amorphous silicon lanthanum barium oxide (La/(Si+La+Ba) = 0.3, Ba/(Si+La+Ba) = 0.27) by ML-r²SCAN+rVV10 (remark: a learned potential made the glass) => density ρ 4.69 g/cm³